According to ML-r2SCAN, KCaAsO4 (space group P21/m) has a hole effective mass of 6.4 m_e.
According to ML-HSE06, Na2HfSeTe2 (space group C2/m) has an estimated band gap Eg of 1.64 eV.
At the ML-r2SCAN+rVV10 level, Mg2GeO4(110) covered by Ba3P14(010) (remark: this method failed a lab check) shows a work of separation of 1.24 J/m^2.
According to ML-r2SCAN+rVV10, Ge2H2SNCl (space group P21/c) has a hole effective mass of 1.66 m_e.